Output of a DFT surrogate for real and hypothetical materials (not simulated directly):

With ML-r²SCAN with HSE06's shift, we obtain for a-Al39.6W2.5O40N18 (remark: a learned potential made the glass; this method failed a lab check) a predicted optical gap E_opt from Tauc extrapolation of 4.17 eV.
Calculations on amorphous aluminum-germanium (61 at.% Al and 39 at.% Ge) with ML-r²SCAN with HSE06's shift (remark: a learned potential made the glass; this method failed a lab check) yield a predicted optical gap E_opt from Tauc extrapolation of 1.45 eV.